{"compound": "melt-quenched amorphous silicon niobium oxynitride (Si₀.₉₁Nb₀.₀₉O₀.₉₅₉N₀.₇₂₄)", "method": "ML-r2SCAN+rVV10", "remark": "a learned potential made the glass", "formation energy [eV/atom]": -2.03}
{"compound": "W₂HfO₈", "space_group": "C2/m", "method": "ML-r2SCAN+rVV10, quasi-harmonic to first order", "r2SCAN-calculated average linear thermal expansivity at T = 300 K [10⁻⁶/K]": 7.6}
{"compound": "ScN", "space_group": "Fm-3m", "system": "O on N's site", "method": "ML-DD-RSH-CAM", "remark": "further charges may be stable", "charge-state transition level (+/0) referenced to the VBM [eV]": 0.94}
{"compound": "Sr₃Ni₆Ge₂BiTeAs₂", "space_group": "I4mm", "method": "ML-HSE06", "predicted band gap E_g [eV]": 0.00}